Estimates, from a fitted model

For each compound: ML-estimated bandgap [electronvolts]; ML-estimated melting point [K]
K<sub>2</sub>GeTe<sub>3</sub> = 1.15 830
Sr<sub>2.63</sub>Y<sub>0.37</sub>Ge<sub>0.2</sub>Sb<sub>2.8</sub>Se<sub>8</sub> (#62) = 1.17 1076
Ca<sub>2</sub>FeSe<sub>0.08</sub>Os<sub>0.92</sub>O<sub>6</sub> = 1.24 1812
W<sub>2</sub>SnO<sub>8</sub> = 3.99 1530
CdSe<sub>0.84</sub>S<sub>0.16</sub> = 1.76 1486
Ca<sub>0.4</sub>Ba<sub>1.6</sub>Nb<sub>2</sub>O<sub>7</sub> = 3.67 1684
Zn<sub>2</sub>AgAlTe<sub>4</sub> = 1.99 1242
CoGdO<sub>3</sub> = 1.27 2041